ML-HSEsol predicts that Si3Sb4 in I-43d, No. 220 has a net magnetic moment μ of 0.00 μ_B/atom.

ML-r2SCAN+rVV10 with HSE06 band edges gives Chevrel-phase Mo3Te4(10-11) on a tetragonal Ca2ZnN2(001) substrate (remark: this method failed a lab check) a p-SBH of 0.4 eV.